Estimates for ideal, clean interfaces

With surrogate r2SCAN+rVV10, we obtain for the Cr$_{2}$AlC(0001)/AgGaTe$_{2}$(101) interface (remark: this method failed a lab check: work of separation) an ideal work of separation of 2.6 J/m². With surrogate r2SCAN+rVV10, we obtain for the NiTe$_{2}$(0001)/WC(10$\bar{1}$1) interface an ideal work of separation of 2 J/m². Calculations on the Co$_{2}$Si(001)/Mo$_{3}$Ge(100) interface with surrogate r2SCAN+rVV10 yield an ideal work of separation of 4.6 J/m². With surrogate r2SCAN+rVV10, we obtain for the YSF(0001)/Ca$_{3}$GeO(110) interface an ideal work of separation of 1.6 J/m². Calculations on Fm-3m YP(100) on Im-3m Li(110) with surrogate r2SCAN+rVV10 yield an ideal work of separation of 1.1 J/m². With surrogate r2SCAN+rVV10, we obtain for Pmmn CuTe(001) on P21/c Co2Al9(011) an ideal work of separation of 0.8 J/m². With surrogate r2SCAN+rVV10, we obtain for the CoGe(001)/BaO(100) interface (remark: this method failed a lab check: work of separation) an ideal work of separation of 1.6 J/m². Calculations on the LaRu$_{2}$(110)/BaB$_{2}$Se$_{6}$(001) interface with surrogate r2SCAN+rVV10 (remark: this method failed a lab check: work of separation) yield an ideal work of separation of 1.9 J/m². Calculations on the PtSe$_{2}$(0001)/Ir(100) interface with surrogate r2SCAN+rVV10 yield an ideal work of separation of 2 J/m². Calculations on Pm-3m YPt3(110) on Fd-3m ZnFe2O4(110) with surrogate r2SCAN+rVV10 (remark: this method failed a lab check: work of separation) yield an ideal work of separation of 2.3 J/m². Calculations on the CsCuO(010)/GdNbO$_{4}$(110) interface with surrogate r2SCAN+rVV10 yield an ideal work of separation of 1.4 J/m². With surrogate r2SCAN+rVV10, we obtain for the AlInN$_{2}$(100) [wurtzite (11-20)]/NaYS$_{2}$(10$\bar{1}$4) interface an ideal work of separation of 1.9 J/m².